{"compound": "V3B2 on ZnO(0001)", "method": "ML-r²SCAN", "interface energy per unit area [J/m2]": -0.67}
{"compound": "interface between CoAs and AlGaSb2(110)", "method": "ML-r²SCAN", "interface energy per unit area [J/m2]": 0.79}